V₂Ga₃Ni₃Pt₄ in No. 20
functional: ML-r2SCAN
bulk modulus B: 205 GPa

Ta₁₃Nb₂ in No. 136
functional: ML-r2SCAN
plasma energy ħω_p: 2.64 eV